Approximate values from a learned model for materials that may not exist (not first-principles results).

formula & symmetry & case & functional & remark & result \\
\hline
amorphous Al51Si33Zr16 oxide & - & - & ML-r²SCAN+rVV10 & a learned potential made the glass & tensile modulus 110 GPa \\
amorphous Ti77Ta12Sc8Zr3 oxide & - & - & ML-r²SCAN & a learned potential made the glass & ε(0) 28.6 \\
amorphous W74Sn26 oxide & - & - & ML-r²SCAN with HSE06's shift & a learned potential made the glass; this method failed a lab check & predicted Tauc gap 3.99 eV \\
yttrium oxyhydroxide (YO(OH)) & Pmn21, No. 31 & (120) slab & ML-r²SCAN+rVV10 & - & ionization energy 5.47 eV \\
Ru(11-20)–MoS2 monolayer interface & - & - & ML-r²SCAN+rVV10 & - & unrelaxed W_sep 2.33 J m⁻² \\
MgGeO3 & Pbca & Al on Mg's site, in the growth that favours it most & ML-r²SCAN with HSE06 band edges & further charges may be stable & defect formation energy with E_F halfway between the VBM and CBM -0.56 eV \\
P42/mnm IrO2(101) on I-42d CuGaSe2(101) & - & - & ML-r²SCAN+rVV10 & this method failed a lab check & W_sep 1.10 J m⁻² \\
La5Zn4Si6Ir9Ru & P4/nmm, No. 129 & - & ML-r²SCAN & - & predicted bandgap energy 0.00 eV \\